A fitted model's guesses for real and hypothetical materials

Q: What does ML-r2SCAN on a learned potential's paths give for Se_i migration in RaNbSe3 (Pm-3m, #221) (path: the easiest)?
A: The migration energy ΔEm is 0.13 eV.

Task: estimate the ML-DFT (r2SCAN) result for Rb2UPuO6 (Fm-3m, #225).
Answer: high-frequency dielectric constant ε∞ (r2SCAN) 4.99